# Estimates from a network trained on simulations for materials that may not exist (not first-principles results)

With ML-r²SCAN, we obtain for Y4Sc2C3N6O6 (space group R-3) (300 K) a κ_lat without phonon-isotope scattering of 4 W/(m·K).